Surrogate-model predictions

Q: What does surrogate HSE06 give for a nearest-neighbor pair of a Sn_In substitution and lanthanum in place of one indium atom in CuAu-I ordered InGaAs2 (P-4m2) (an ordered alloy)?
A: The binding energy for La_In(0) + Sn_In(+1) → La_In–Sn_In(+1) is 0.01 eV.

Q: What does ML-estimated HSE06 give for Cl on Si's site next to Ti on Si's site in 4H-SiC (P63mc)?
A: The defect-pair binding energy for Cl_Si(-1) + Ti_Si(0) → Cl_Si–Ti_Si(-1) is 0.67 eV.

Task: estimate the ML-estimated HSE06 result for Cu on Ga's site next to F on As's site in zinc-blende GaAs.
Answer: binding energy (positive if they attract) (Fermi level at the conduction band's bottom) 0.71 eV

Task: estimate the surrogate HSE06 result for a nearest-neighbor pair of an extra, interstitial chlorine atom and an In_Ga substitution in wurtzite GaN.
Answer: pair binding energy at total charge 0 0.13 eV

Task: estimate the estimated HSE06 result for a complex of Be on the Hf site and substitutional Mg on the Hf sublattice in HfO2 (Pca21).
Answer: energy gain upon Be_Hf(-2) + Mg_Hf(-2) → Be_Hf–Mg_Hf(-4) -0.4 eV

Task: estimate the surrogate HSE06 result for the Na_W-V_W complex in bulk 2H-WS2.
Answer: binding energy (positive if they attract) (Na_W(-1) + v_W(0) → Na_W–v_W(-1)) 2.53 eV

Q: What does estimated HSE06 give for the nearest-neighbour configuration of the Si_Ga substitutional defect and Se at a site normally held by O in β-Ga2O3?
A: The stabilization energy of the pair in Se_O(+4) + Si_Ga(+1) + h⁺ → Se_O–Si_Ga(+6) is -1.69 eV.

Task: estimate the ML-estimated HSE06 result for Y on the Zr sublattice paired with Re occupying one Hf site at nearest-neighbour distance in Hf0.5Zr0.5O2 in hafnia's polar orthorhombic form, with Hf and Zr in alternate (001) planes.
Answer: binding energy (positive if they attract) (Re_Hf(0) + Y_Zr(-1) → Re_Hf–Y_Zr(-1)) 0.1 eV

Task: estimate the ML-estimated HSE06 result for a nearest-neighbor pair of a Co interstitial and a Zn atom occupying an Y site in C-type Y2O3.
Answer: binding energy (positive if they attract) (between neutral defects) 4.17 eV

Q: What does ML-predicted HSE06 give for substitutional Ge on the Al site paired with the Sn_Al substitutional defect at nearest-neighbour distance in wurtzite AlN (P63mc)?
A: The association energy for Ge_Al(-1) + Sn_Al(-1) → Ge_Al–Sn_Al(-2) is 0.37 eV.

Task: estimate the ML-HSE06 result for the first-neighbour pair formed by the F-on-O substitution and the Nb-on-In substitution in crystalline InGaZnO4, with Ga and Zn ordered in rows.
Answer: stabilization energy of the pair in F_O(+1) + Nb_In(+2) → F_O–Nb_In(+3) -0.61 eV

Q: What does ML-estimated HSE06 give for Hf on La's site next to In on La's site in hexagonal La2O3?
A: The binding energy (positive if they attract) (Fermi level at the conduction band's bottom) is 0.22 eV.

Q: What does ML-predicted HSE06 give for a Hf_Be substitution paired with an O atom occupying a Be site in wurtzite BeO?
A: The energy gain upon Hf_Be(+2) + O_Be(+2) → Hf_Be–O_Be(+4) is -1.97 eV.

Q: What does surrogate HSE06 give for Mn at a site normally held by B as a nearest neighbour of the Zr_B substitutional defect in zinc-blende BAs?
A: The binding energy of the +1 complex is 0.13 eV.

Task: estimate the surrogate HSE06 result for a single Zr atom replacing Si adjacent to one Sc atom in place of a host Si atom in α-quartz SiO2.
Answer: binding energy (positive if they attract) (between neutral defects) 0.32 eV

Q: What does estimated HSE06 give for Ag on the Mg sublattice in the first coordination shell of one Cu atom in an interstitial position in rock-salt MgO?
A: The binding energy associated with Ag_Mg(-1) + Cu_i(+2) → Ag_Mg–Cu_i(+1) is 1.34 eV.

Q: What does ML-HSE06 give for B on Si's site next to Nb on Hf's site in zircon-type HfSiO4?
A: The pair binding energy (B_Si(+1) + Nb_Hf(+1) → B_Si–Nb_Hf(+2)) is -0.26 eV.

Q: What does surrogate HSE06 give for the 1NN complex of interstitial Mn with a single Re atom replacing Mo in bulk 2H-MoS2?
A: The binding energy (positive if they attract) (Re_Mo(+1) + Mn_i(+1) → Re_Mo–Mn_i(+2)) is 0.04 eV.

Q: What does ML-estimated HSE06 give for the first-neighbour pair formed by interstitial Na and an extra F atom between lattice sites in bulk 2H-WSe2?
A: The pair binding energy at total charge 0 is 0.54 eV.

Task: estimate the estimated HSE06 result for a vacancy of O next to interstitial Cu in rhombohedral LaAlO3 (R-3c).
Answer: complex binding energy for total charge +4 -0.35 eV

Q: What does ML-predicted HSE06 give for P in place of one In atom beside Mo in place of one In atom in zinc-blende InP (F-43m)?
A: The binding energy (positive if they attract) (Fermi level at mid-gap) is -0.07 eV.

Task: estimate the ML-HSE06 result for B substituting for Si with the As-on-N substitution as its nearest neighbour in sinoite (Si2N2O).
Answer: binding energy (positive if they attract) (As_N(+2) + B_Si(+1) → As_N–B_Si(+3)) 3.14 eV

Q: What does ML-estimated HSE06 give for substitutional La on the Sr sublattice beside substitutional K on the Ti sublattice in tetragonal SrTiO3?
A: The charge-neutral pair binding energy is 2.58 eV.

Q: What does ML-predicted HSE06 give for the first-neighbour pair formed by the Ag_Zn substitutional defect and an empty O lattice site in wurtzite ZnO (P63mc)?
A: The association energy for Ag_Zn(-1) + v_O(0) → Ag_Zn–v_O(-1) is 0.95 eV.

Q: What does surrogate HSE06 give for the Br_N-Mg_B pair in bulk hexagonal BN?
A: The reaction energy gain for Br_N(+2) + Mg_B(-1) → Br_N–Mg_B(+1) is 3.49 eV.

Q: What does ML-HSE06 give for the nearest-neighbour pair of the P_Ge substitutional defect and Mg occupying one Ge site in diamond-cubic Ge (Fd-3m)?
A: The neutral complex dissociation energy is 1.84 eV.

Q: What does estimated HSE06 give for the H_i defect in the first coordination shell of an extra C atom between lattice sites in α-Al2O3?
A: The binding energy at E_F = the conduction band's bottom is 0.21 eV.

Q: What does ML-estimated HSE06 give for La substituting for Zr next to a vacancy on the Si site in ZrSiO4 (I41/amd)?
A: The binding energy (positive if they attract) (La_Zr(0) + v_Si(0) → La_Zr–v_Si(0)) is 1.47 eV.

Task: estimate the ML-predicted HSE06 result for the H_i defect next to one Cl atom in an interstitial position in zinc-blende GaP.
Answer: binding energy evaluated at the valence band's top 0.05 eV

Q: What does ML-estimated HSE06 give for a complex of a C_Sn substitution and a S_O substitution in rutile SnO2 (P42/mnm)?
A: The binding energy associated with C_Sn(0) + S_O(+4) → C_Sn–S_O(+4) is 3.34 eV.

Q: What does estimated HSE06 give for a complex of Li in place of one Zr atom and a Cu_i interstitial in m-ZrO2?
A: The binding energy with the Fermi level at mid-gap is 2.32 eV.

Task: estimate the estimated HSE06 result for Li substituting for Si and substitutional P on the Si site on neighbouring sites in β-Si3N4.
Answer: binding energy (positive if they attract) (Li_Si(-3) + P_Si(+1) → Li_Si–P_Si(-2)) 2.17 eV